Learned estimates of DFT results for possibly hypothetical materials (not calculations).

formula; space group; method; bulk modulus [GPa]
tetragonal TiCu₅Zn₂; I4/mmm; ML-r2SCAN meta-GGA; 145
tetragonal BaGe₂S₃; P4₁2₁2; ML-r2SCAN meta-GGA; 32.6
TiGeBi; P4/nmm; ML-r2SCAN meta-GGA; 94
hexagonal Tl₃P; P6₃/mmc; ML-DFT (PBEsol); 28.3
Si2Te3Se; P3m1; ML-r2SCAN+rVV10; 31.7
Sn5In2O2; C2/m; ML-r2SCAN+rVV10; 39.4
orthorhombic Mg₅MnAu₆; Immm; ML-r2SCAN meta-GGA; 96
trigonal K₂SiF₆; P3̄m1; ML-r2SCAN meta-GGA; 36.0
Zn3SeS2; Fdd2; ML-r2SCAN+rVV10; 76
monoclinic Y₁₆ZrZn₂Ga₂Pt; Pc; ML-r2SCAN meta-GGA; 52
GaSb3Te6; R3m; ML-r2SCAN+rVV10; 31.5
triclinic BiMnO(SbO₄); P1̄; ML-r2SCAN meta-GGA; 51.8
orthorhombic Ba₉Y₄O₂₀; Pbcn; ML-r2SCAN meta-GGA; 88
monoclinic MgRh₄B₄; C2; ML-DFT (PBEsol); 216
monoclinic Ba₂ZnSnN; P2₁/m; ML-r2SCAN+rVV10; 37.3
rhombohedral CoIn₁₃Zn₁₃; R3; ML-r2SCAN+rVV10; 64
triclinic C₅H₉NO₃S; P1̄; ML-r2SCAN meta-GGA; 13.4
tetragonal Rh₅ZnAs; P4/mmm; ML-r2SCAN meta-GGA; 215
orthorhombic RuBi₄; Fddd; ML-r2SCAN+rVV10; 48.0
monoclinic RbThReN₄; P2₁/m; ML-r2SCAN meta-GGA; 39.8
triclinic Ce₃(PO₄)₄; P1̄; ML-r2SCAN meta-GGA; 72
hexagonal Sc₆CoP₂; P6̄2m; ML-r2SCAN meta-GGA; 91
orthorhombic LaScMoAsP; Immm; ML-r2SCAN meta-GGA; 103
monoclinic RbPHS₃; C2/m; ML-r2SCAN+rVV10; 16.4
rhombohedral Zn₂Te₃I₂; R3̄m; ML-r2SCAN+rVV10; 23.6
GdNb2; Fd-3m; ML-r2SCAN meta-GGA; 103
Y3BiCu4; P4/mmm; ML-r2SCAN meta-GGA; 79
orthorhombic NiGe₈Te₈; Cmm2; ML-r2SCAN meta-GGA; 35.1
tetragonal K₃BaSr₂Y₂O₈; P4/mmm; ML-r2SCAN meta-GGA; 73
alluaudite-type NaMn₃(HPO₄)₂(PO₄); -; ML-r2SCAN+U; 93
BaRuIn4; P-31m; ML-r2SCAN meta-GGA; 49.0
orthorhombic HfV₅Ga₆; Cmmm; ML-r2SCAN meta-GGA; 121